{"compound": "H3LuNiO7S", "space_group": "Pnma, no. 62", "method": "ML-HSE06", "electronic polarizability [Å³ per formula unit]": 11.4}
{"compound": "As2Se2Te", "space_group": "R3m, no. 160", "method": "ML-r2SCAN", "electronic polarizability [Å³ per formula unit]": 27.6}